ML estimates for known or invented materials (not calculations)

We ran ML-DFT (r2SCAN) on Mg5Pd6Sb [Cmmm] and found that its elastic constant C$_{66}$ is 5.6 GPa.
We ran ML-r²SCAN+U and HSE06 on Mg$_2$MnAsO$_6$ [P1] and found that its maximum piezoelectric energy-harvesting figure of merit (FOM) is 8.86 GPa.
When La2Rh4MnSb3 [P-4m2] is calculated with ML-DFT (r2SCAN), the N(E$_F$) is 0.519 per eV per atom.
When Zn$_3$InGe$_3$ (zinc indium germanide) [C2/m] is calculated with ML-DFT (r2SCAN), the lowest plasmon energy is 13.9 eV.